Machine-learning estimates, not calculations

{"compound": "rocksalt MgO", "system": "copper hopping between interstitial positions, 1- charge state", "method": "ML-predicted DFT-HSE06", "migration barrier [eV]": 0.71}
{"compound": "cubic BAs", "space_group": "F-43m", "system": "N on As's site next to Si on As's site", "method": "surrogate DFT-HSE06", "complex binding energy (isolated defects minus complex) for N(As)× + Si(As)′ -> (N(As)–Si(As))′ [eV]": 0.12}
{"compound": "hexagonal La₂O₃", "space_group": "No. 164", "system": "lanthanum-site beryllium paired with a fluorine interstitial defect", "method": "ML-DFT-HSE06", "remark": "shallow levels aren't counted", "(4-/2-) defect level below the bottom of the conduction band [eV]": 0.13}
{"compound": "TiN", "space_group": "Fm-3m", "system": "Ca migration by the vacancy mechanism, rock-salt, on N's site, paired with a vacancy of N", "method": "surrogate DFT-r2SCAN", "migration barrier [eV]": 3.67}
{"compound": "zinc-blende SiGe", "space_group": "F-43m", "system": "Pt on Ge's site next to interstitial F, an ordered alloy", "method": "ML-DFT-HSE06", "remark": "shallow levels aren't counted", "(-/+) defect level above the top of the valence band [eV]": 0.36}
{"compound": "alpha-Al₂O₃", "system": "oxygen-site fluorine paired with an iron interstitial defect", "method": "ML-predicted DFT-HSE06", "complex binding energy (isolated defects minus complex) for EF at midgap [eV]": -0.33}
{"compound": "CaF2", "space_group": "Fm-3m", "system": "Sc on Ca's site next to Zn on Ca's site", "method": "ML-DFT-HSE06", "remark": "shallow levels aren't counted", "(-/+) defect level above the top of the valence band [eV]": 7.55}
{"compound": "anatase O₂Ti", "system": "oxygen-site carbon paired with titanium-site tungsten", "method": "ML-predicted DFT-HSE06", "remark": "shallow levels aren't counted", "(4+/6+) defect level above the top of the valence band [eV]": 2.78}
{"compound": "hexagonal GaN", "system": "gallium-site molybdenum paired with a nickel interstitial defect", "method": "ML-DFT-HSE06", "complex binding energy (isolated defects minus complex) for EF at the VBM [eV]": -2.38}
{"compound": "diamond cubic Si", "system": "barium substitutional paired with interstitial silicon", "method": "surrogate DFT-HSE06", "complex binding energy (isolated defects minus complex) for Ba(Si)× + Siᵢ× -> (Ba(Si)–Siᵢ)× [eV]": 2.7}
{"compound": "beta-Ga₂O₃", "system": "oxygen-site arsenic paired with gallium-site strontium", "method": "estimated DFT-HSE06", "complex binding energy (isolated defects minus complex) for EF at midgap [eV]": 1}
{"compound": "HfZrO4", "space_group": "Pc", "system": "interstitial Co next to interstitial Na, an ordered alloy", "method": "ML-predicted DFT-HSE06", "complex binding energy (isolated defects minus complex) for Coᵢ•••• + Naᵢ• -> (Coᵢ–Naᵢ)••••• [eV]": -0.46}
{"compound": "zincite (OZn)", "system": "zinc-site copper paired with zinc-site zirconium", "method": "ML-predicted DFT-HSE06", "complex binding energy (isolated defects minus complex) for Cu(Zn)× + Zr(Zn)•• + e⁻ -> (Cu(Zn)–Zr(Zn))• [eV]": 0.83}
{"compound": "4H-SiC", "space_group": "P63mc", "system": "vanadium (V, which isn't a vacancy) on Si's site next to interstitial Fe", "method": "estimated DFT-HSE06", "complex binding energy (isolated defects minus complex) for neutral pair from neutral constituents [eV]": 1.54}
{"compound": "bixbyite O₃Y₂", "system": "chlorine hopping between interstitial positions, 1+ charge state", "method": "ML-estimated DFT-r2SCAN", "migration barrier [eV]": 1.58}
{"compound": "C54 Si₂Ti", "system": "silicon-vacancy-assisted migration of silicon-site molybdenum", "method": "ML-estimated DFT-r2SCAN", "migration barrier [eV]": 1.6}
{"compound": "monoclinic O₂Zr", "system": "chromium hopping between interstitial positions, 6+ charge state", "method": "surrogate DFT-HSE06", "migration barrier [eV]": 2.06}
{"compound": "rhombohedral LiO₃Ta", "system": "boron hopping between interstitial positions, 1- charge state", "method": "surrogate DFT-r2SCAN", "migration barrier [eV]": 1.34}
{"compound": "zincblende AsGa", "space_group": "No. 216", "system": "arsenic-site selenium paired with an oxygen interstitial defect", "method": "ML-predicted DFT-HSE06", "complex binding energy (isolated defects minus complex) for Se(As)• + Oᵢ× -> (Se(As)–Oᵢ)• [eV]": 0.11}
{"compound": "bixbyite O₃Sc₂", "system": "tungsten hopping between interstitial positions, 2+ charge state", "method": "ML-predicted DFT-r2SCAN", "migration barrier [eV]": 2.32}
{"compound": "bixbyite In₂O₃", "system": "indium-site iron paired with interstitial indium", "method": "ML-predicted DFT-HSE06", "complex binding energy (isolated defects minus complex) for Fe(In)× + Inᵢ••• -> (Fe(In)–Inᵢ)••• [eV]": 0.87}
{"compound": "α-quartz O₂Si", "space_group": "No. 154", "system": "fluorine interstitial defect paired with a sodium interstitial defect", "method": "surrogate DFT-HSE06", "remark": "shallow levels aren't counted", "(2-/0) defect level above the top of the valence band [eV]": 7.52}
{"compound": "zircon-type O₄SiZr", "system": "zirconium-site nickel paired with interstitial oxygen", "method": "ML-DFT-HSE06", "remark": "shallow levels aren't counted", "(2-/-) defect level above the top of the valence band [eV]": 2.33}
{"compound": "hexagonal GeO₂", "system": "germanium-site aluminum paired with a chlorine interstitial defect", "method": "surrogate DFT-HSE06", "remark": "shallow levels aren't counted", "(0/+) defect level below the bottom of the conduction band [eV]": 4.77}
{"compound": "Si3N4", "space_group": "P63/m", "system": "Sb migration by the interstitial mechanism, β-phase, charge +1", "method": "ML-predicted DFT-r2SCAN", "migration barrier [eV]": 0.11}
{"compound": "CuAu-I ordered InGaAs2", "space_group": "P-4m2", "system": "Cu on Ga's site next to interstitial H, an ordered alloy", "method": "ML-DFT-HSE06", "complex binding energy (isolated defects minus complex) for Cu(Ga)′′ + Hᵢ• -> (Cu(Ga)–Hᵢ)′ [eV]": 1.14}
{"compound": "wurtzite AlN", "space_group": "No. 186", "system": "aluminum-site rhenium paired with aluminum-site strontium", "method": "ML-predicted DFT-HSE06", "complex binding energy (isolated defects minus complex) for Re(Al)• + Sr(Al)′ -> (Re(Al)–Sr(Al))× [eV]": 0.8}
{"compound": "diamond-cubic Ge", "system": "nickel hopping between interstitial positions, 2+ charge state", "method": "surrogate DFT-HSE06", "migration barrier [eV]": 0.52}
{"compound": "tungstenite (S₂W)", "space_group": "No. 194", "system": "tungsten-site aluminum paired with a manganese interstitial defect", "method": "surrogate DFT-HSE06", "complex binding energy (isolated defects minus complex) for EF at the VBM [eV]": 1.98}
{"compound": "sphalerite-type CdTe", "system": "tellurium-site fluorine paired with a copper interstitial defect", "method": "ML-DFT-HSE06", "remark": "shallow levels aren't counted", "(0/2+) defect level above the top of the valence band [eV]": 1.01}
{"compound": "monoclinic HfO₂", "system": "hafnium-site carbon paired with a lithium interstitial defect", "method": "estimated DFT-HSE06", "complex binding energy (isolated defects minus complex) for C(Hf)′′′′ + Liᵢ• -> (C(Hf)–Liᵢ)′′′ [eV]": 2.8}
{"compound": "rhombohedral FOY", "system": "titanium hopping between interstitial positions, 2+ charge state", "method": "ML-DFT-HSE06", "migration barrier [eV]": 1.77}